Estimated by a model fitted to DFT

## hexagonal lanthanum(III) oxide (P-3m1), O_{La}-Be_{i} complex
surrogate HSE06 hybrid DFT results
remark: shallow levels aren't counted
transition level above valence band (-3/-5): 4.74 eV

## monoclinic HfO2 (P21/c), vacancy of Hf next to interstitial N
ML-predicted HSE06 hybrid DFT results
remark: shallow levels aren't counted
transition level above valence band (-3/-5): 4.25 eV

## α-quartz silicon dioxide, Zr_{Si}-N_{i} complex
ML-HSE06 hybrid DFT results
remark: shallow levels aren't counted
transition level above valence band (0/-1): 3.77 eV